Q: What does ML-r2SCAN+rVV10 give for the TaN(100)/ML MoSi₂N₄ junction?
A: The Wad (unrelaxed) is 0.85 J/m^2.

Task: estimate the ML-DFT-r2SCAN result for SnGa₂O₄ [No. 148].
Answer: G 21.1 GPa

Q: What does ML-DFT-HSE06 give for Ce₅Zr₃O₁₆ [No. 21]?
A: The predicted energy gap is 3.58 eV.

Task: estimate the ML-r2SCAN+rVV10 result for Na2Sn2TeSe2 [R-3m].
Answer: bulk modulus K 38.0 GPa

Task: estimate the ML-DFT-r2SCAN result for a single Co ↔ Pd site swap in La₂PdCo₈ [No. 123] (charge: 0).
Answer: energy required to interchange two atoms on nearby lattice sites -0.08 eV

Task: estimate the ML-DFT-r2SCAN result for a (0001)-oriented surface of SrMg₃GeSi [No. 166].
Answer: meta-GGA (r2SCAN) adsorption energy for *H 0.33 eV

Q: What does ML-DFT-r2SCAN give for YTaPb₂O₈ [No. 13]?
A: The high-frequency dielectric constant ε∞ is 5.38.

Task: estimate the ML-r2SCAN+rVV10 result for Fm-3m Cu(111) on R-3m CuInO2(11-20) (remark: this method failed a lab check).
Answer: work of interfacial separation 1.57 J/m^2

Task: estimate the ML-RPBE result for a (001)-oriented surface of Mg₅Pd₄Al [No. 123].
Answer: DFT (RPBE) adsorption energy for H* -0.14 eV

Q: What does an ML model of the study of a defect (r2SCAN+rVV10, against HSE06's band edges) give for interstitial K in Ca3Bi2Te6 [R-3m] (remark: further charges may be stable)?
A: The E_f(defect) at EF = (EV + EC)/2 for the most favorable chemical potentials is 1.68 eV.

Q: What does ML-r2SCAN with HSE06 band edges give for O_{N} in ZnSiN₂ [No. 33] (in the growth regime where the defect forms most readily) (remark: further charges may be stable)?
A: The E_form (EF at midgap) is 0.50 eV.

Q: What does ML-DFT-r2SCAN give for neutral V_{O} in russellite Bi₂WO₆ (oxygen-rich environment)?
A: The energy of formation is 3.88 eV.

Q: What does ML-DFT-r2SCAN give for W₇Fe [No. 229]?
A: The mean linear CTE at room temperature is 5.0 ppm/K.

Q: What does ML-r2SCAN+rVV10 give for K₃NbS₄ [No. 62]?
A: The average electron effective mass is 2.57 m_e.

Task: estimate the ML-DFT-HSE06 result for a (110)-oriented surface of Y₃FeO₆ [No. 36] (from the bulk band edges).
Answer: valence band maximum below the vacuum level 5.91 eV

Task: estimate the ML-r2SCAN with HSE06 band edges result for Na_{Sr} in SrSO₃ [No. 11] (remark: further charges may be stable).
Answer: (0/−1) defect level above the top of the valence band 1.25 eV

Task: estimate the ML-DFT-r2SCAN result for La₈GeSb₅ [No. 166].
Answer: bulk modulus K 51.6 GPa

Q: What does ML-r2SCAN and HSE06 give for Sr2PbV2O8 [R3m]?
A: The high-frequency dielectric constant ε∞ is 3.93.

Task: estimate the ML-DFT-r2SCAN result for the CuTe/InGaP₂(110) interface.
Answer: interfacial energy γ 0.42 J/m^2

Q: What does ML-DFT-HSE06 give for Co_{Se} in AgCd₂GaSe₄ [No. 121] (remark: further charges may be stable)?
A: The (+1/0) defect level above the top of the valence band is 0.71 eV.

Task: estimate the ML-r2SCAN+rVV10 result for Ba₂SrTe₃ [No. 71].
Answer: predicted energy gap 1.97 eV

Q: What does ML-DFT-r2SCAN give for Cr₃Pt [No. 115]?
A: The bulk modulus K is 132 GPa.

Q: What does ML-r2SCAN+rVV10 with HSE06 band edges give for zircon-type HfSiO₄(101) with a Na(110) overlayer?
A: The electron injection barrier is 2.29 eV.

Task: estimate the ML-r2SCAN with HSE06 band edges result for a vanadium substitutional on Zn in Ba₃SrZn₂W₂O₁₂ [No. 160] (remark: further charges may be stable).
Answer: (+1/0) defect level above the top of the valence band 3.58 eV

Q: What does ML-r2SCAN+U give for FeGeVO₅ [No. 7]?
A: The effective mass of a hole (m*h) is 10.4 m_e.

Q: What does ML-r2SCAN+rVV10 with HSE06 band edges give for cubic BP(110)/spinel MgIn₂S₄(100)?
A: The VBO (BP relative to MgIn₂S₄) is 1.43 eV.

Task: estimate the ML-DFT-r2SCAN result for a (10-1)-oriented surface of Ca₂Pd₆BiSb [No. 12].
Answer: work function 3.82 eV

Task: estimate the ML-r2SCAN+rVV10 with HSE06 band edges result for rhombohedral MgPdF₆(01-12)/monoclinic Ga₂O₃(100).
Answer: VBO (MgPdF₆ relative to Ga₂O₃) -2.37 eV

Q: What does ML-DFT-r2SCAN give for amorphous Sr55Si45 oxynitride with 14% N (remark: a learned potential made the glass)?
A: The predicted bandgap energy with band tails included is 3.23 eV.

Q: What does ML-r2SCAN+rVV10 with HSE06 band edges give for the In(001)/ML WS₂ junction (remark: this method failed a lab check)?
A: The electron injection barrier is 0.48 eV.

Task: estimate the ML model of the study of adsorption in HSE06 (starting from r2SCAN's structures) result for a (105)-oriented surface of Ba₃PtAu [No. 139].
Answer: S adsorption energy (HSE06) -2.56 eV

Q: What does ML-DFT-HSE06 give for Ga vacancy in BeGaSiP3 [Cc] (remark: further charges may be stable)?
A: The (0/−1) defect level above the top of the valence band is 0.87 eV.